Surrogate-model predictions

surrogate r2SCAN+rVV10 run on tetragonal IrO2 (101)/cubic Au (100) stack finished: work of separation (WoS) = 1.47 J m-2
surrogate r2SCAN+rVV10 run on P-62m TaN(11-20) on Fd-3m Ge(100) (remark: this method failed a lab check: work of separation) finished: work of separation (WoS) = 1.36 J m-2
surrogate r2SCAN+rVV10 run on cubic CdF2 (111)/rhombohedral NiCl2 (0001) stack finished: work of separation (WoS) = 0.26 J m-2
surrogate r2SCAN+rVV10 run on cubic Ta (100)/cubic Fe4N (110) stack finished: work of separation (WoS) = 4.13 J m-2
surrogate r2SCAN+rVV10 run on P-421c Pd4S(100) on Fm-3m NiSi2(110) finished: work of separation (WoS) = 3.53 J m-2
surrogate r2SCAN+rVV10 run on tetragonal WSi2 (110)/hexagonal ScB2 (10-11) stack finished: work of separation (WoS) = 3.51 J m-2
surrogate r2SCAN+rVV10 run on I4/mcm CuAl2(110) on P-3m1 ZrSe2(0001) (remark: this method failed a lab check: work of separation) finished: work of separation (WoS) = 0.64 J m-2
surrogate r2SCAN+rVV10 run on tetragonal W2B (001)/cubic AlAs (110) stack (remark: this method failed a lab check: work of separation) finished: work of separation (WoS) = 2.87 J m-2